Calculated results with some random noise added

Within approximate r2SCAN, interstitial N atoms in the -3 charge state in BeO (P63mc) (wurtzite) is found to have a kinetic barrier to long-range diffusion (in all three dimensions) of 2.77 eV. Within approximate r2SCAN, Si interstitial with charge 0 in cuprite Cu2O (remark: The search reached its limit of time before it had tried every likely hop, so a lower path is likelier than usual; The lowest form's or the saddle's largest moves, in the smaller cell and then in HSE06, add up to over 0.8 Å, so HSE06's value is less sure) is found to have a diffusion barrier (in all three dimensions) of 2.29 eV. Within approximate r2SCAN, the Al interstitial carrying total charge +1 in ZnS (F-43m) (zinc-blende) is found to have an activation energy for migration (in all three dimensions) of 1.55 eV. Pd atom at an interstitial site in charge state 0 in GaSb (F-43m) (zinc-blende) was studied in approximate HSE06, where its diffusion barrier (in all three dimensions) equals 0.46 eV. Within approximate HSE06, interstitial Ar atoms carrying total charge 0 in rutile TiO2 (remark: In r2SCAN a form with the displaced host atom further from the guest, or the host further rearranged, lies up to 0.3 eV below the lowest compact form) is found to have an energy barrier for diffusion (excluding formation) (along [0 0 1]) of 1.06 eV. The Co interstitial in the +1 charge state in zircon, ZrSiO4 (unpaired electrons: 2) was studied in approximate r2SCAN (remark: By the program's test, r2SCAN's top is a crossing of two electronic states, and not a smooth saddle), where its migration enthalpy (along [0 0 1]) equals 1.16 eV. Within approximate r2SCAN, vacancy-assisted Ge on Ga sites (with V_Ga) in the -2 charge state in GaN (wurtzite) is found to have a diffusion barrier (within the (0 0 1) plane) of 1.96 eV. Within approximate r2SCAN, interstitial In diffusion in Y2O3 (Ia-3) (bixbyite, charge +3) is found to have a rate-limiting migration barrier (in all three dimensions) of 1.55 eV. Hf on the Ga site paired with a Ga vacancy carrying total charge -2 in GaP (F-43m) (zinc-blende) was studied in approximate HSE06, where its kinetic barrier to long-range diffusion (in all three dimensions) equals 2.15 eV. Within approximate HSE06, the interstitial S atom with charge +2 in quartz-type GeO2 is found to have a migration enthalpy (in all three dimensions) of 1.68 eV. Fe_i^+3 in hafnon, HfSiO4 (unpaired electrons: 5) was studied in approximate r2SCAN, where its rate-limiting migration barrier (along [0 0 1]) equals 0.37 eV. Within approximate r2SCAN, Hf_Al + V_Al complex in charge state -2 in α-Al2O3 is found to have a migration barrier (within the (0 0 1) plane) of 2.63 eV. Within approximate r2SCAN, Ni_int [+1] in GaAs (F-43m) (zinc-blende, unpaired electrons: 1) is found to have a hopping barrier for long-range diffusion (in all three dimensions) of 0.38 eV. Mg in interstitial configuration with charge +2 in cubic BN was studied in approximate r2SCAN, where its diffusion barrier (in all three dimensions) equals 1.14 eV. Within approximate r2SCAN, Cr migration by the interstitial mechanism in Si (Fd-3m) (diamond-cubic, charge +1, unpaired electrons: 5) is found to have a hopping barrier for long-range diffusion (in all three dimensions) of 0.92 eV. Within approximate r2SCAN, mobile interstitial Mn with charge +3 in monoclinic HfO2 (unpaired electrons: 4) is found to have a hopping barrier for long-range diffusion (within the (1 0 0) plane) of 2.44 eV. Ru_i [+2] in 4H-SiC was studied in approximate HSE06, where its migration barrier (within the (0 0 1) plane) equals 2.67 eV. Within approximate r2SCAN, diffusing Ni interstitials in the 0 charge state in germanium is found to have a migration energy (in all three dimensions) of 0.39 eV. Within approximate r2SCAN, the interstitial Fe atom with charge 0 in rock-salt MgO (unpaired electrons: 2) is found to have a migration energy (in all three dimensions) of 0.38 eV. W atom at an interstitial site carrying total charge +2 in CaF2 (Fm-3m) (fluorite-type) was studied in approximate r2SCAN (remark: 4 of the search's elastic bands or relaxations gave no result, which could hide a lower path; r2SCAN's barrier changed by -0.58 eV from the smaller supercell to the larger, so it may not be converged in the cell's size; The program warned of excitonic_instability at the lowest form or on the highest hop, so an electronic state may not be the lowest; At the highest saddle the closed shell isn't the lowest electronic state), where its activation energy for migration (in all three dimensions) equals 3.49 eV. Within approximate HSE06, In_i, q = +1 in Si3N4 (P63/m) (β-phase) is found to have a hopping barrier for long-range diffusion (along [0 0 1]) of 0.02 eV. The +1 state of interstitial Cr atoms in SiGe, ordered as zinc blende (the real alloy is random) (unpaired electrons: 5) was studied in approximate HSE06, where its migration barrier (in all three dimensions) equals 0.99 eV. Within approximate r2SCAN, Si(i) in the +4 charge state in crystalline InGaZnO4, with Ga and Zn ordered in rows (remark: In r2SCAN a form with the displaced host atom further from the guest, or the host further rearranged, lies up to 0.4 eV below the lowest compact form) is found to have an energy barrier for diffusion (excluding formation) (along [0 1 0]) of 2.35 eV. Zr migration by the interstitial mechanism in SnO2 (P42/mnm) (rutile, charge +4) was studied in approximate HSE06, where its hopping barrier for long-range diffusion (along [0 0 1]) equals 1.44 eV. Within approximate r2SCAN, the +1 state of Li in interstitial configuration in ZrO2 (tetragonal) (remark: The r2SCAN search in the smaller supercell gave a path whose top lies 1.9 eV above this path's highest saddle in that same cell; r2SCAN's barrier changed by +1.64 eV from the smaller supercell to the larger, so it may not be converged in the cell's size; With this defect the whole of the smaller supercell can distort from the tetragonal structure, and fall in r2SCAN by 0.6 eV) is found to have a diffusion barrier (in all three dimensions) of 1.63 eV. Within approximate HSE06, Pt_int(0) in ZnO (P63mc) (wurtzite) is found to have a rate-limiting migration barrier (within the (0 0 1) plane) of 0.87 eV. Within approximate r2SCAN, Ti_In + V_In complex in the -2 charge state in InP (F-43m) (zinc-blende) is found to have a migration energy (in all three dimensions) of 1.95 eV. Within approximate r2SCAN, diffusing Br interstitials, q = +1 in SiO2 (α-quartz) is found to have a migration barrier (along [0 0 1]) of 1.04 eV.